Surrogate-model predictions

orthorhombic BaAg2(011)/orthorhombic SrSn(001) stack
functional: ML-r2SCAN+rVV10
W_sep: 1.27 J/m²

Pd(001)/pseudobrookite-structured Ta3N5(110) stack
functional: ML-r2SCAN+rVV10
remark: this method failed its lab check
W_sep: 2.16 J/m²

La(111)/Si3N4(0001) (β-silicon nitride type) stack
functional: ML-r2SCAN+rVV10
remark: this method failed its lab check
W_sep: 2.81 J/m²

orthorhombic MoGe2(001)/cubic Mo(110) stack
functional: ML-r2SCAN+rVV10
W_sep: 4.14 J/m²

tetragonal In(001)/cubic Ni3Si(110) stack
functional: ML-r2SCAN+rVV10
W_sep: 3.18 J/m²

hexagonal Hf(10-11)/cubic Ac(110) stack
functional: ML-r2SCAN+rVV10
W_sep: 2.19 J/m²

cubic Al(100)/cubic SrTl(111) stack
functional: ML-r2SCAN+rVV10
W_sep: 1.5 J/m²

Pnma ScAlO3(100) on R-3m BaGeF6(01-12)
functional: ML-r2SCAN+rVV10
W_sep: 1.36 J/m²

hexagonal SrPd5(10-10)/tetragonal V3S(101) stack
functional: ML-r2SCAN+rVV10
W_sep: 3.83 J/m²

tetragonal Nb3B2(100)/cubic Si(110) stack
functional: ML-r2SCAN+rVV10
remark: this method failed a lab check: work of separation
W_sep: 3.87 J/m²

tetragonal Hf2Si(001)/cubic LuPd(110) stack
functional: ML-r2SCAN+rVV10
W_sep: 3 J/m²

tetragonal ZrSiS(001)/tetragonal ZrGeO4(001) stack
functional: ML-r2SCAN+rVV10
remark: this method failed a lab check: work of separation
W_sep: 1.26 J/m²

I4/mmm In(110) on I4/mcm Fe2B(101)
functional: ML-r2SCAN+rVV10
W_sep: 2.32 J/m²

Pm-3m NbIr3(110) on R-3c Ga2O3(01-12)
functional: ML-r2SCAN+rVV10
remark: this method failed a lab check: work of separation
W_sep: 2.5 J/m²

hexagonal Ti5Si3(0001)/cubic VTc(111) stack
functional: ML-r2SCAN+rVV10
W_sep: 5.6 J/m²

cubic CoSi(100)/hexagonal LaSeF(10-12) stack
functional: ML-r2SCAN+rVV10
remark: this method failed a lab check: work of separation
W_sep: 1.12 J/m²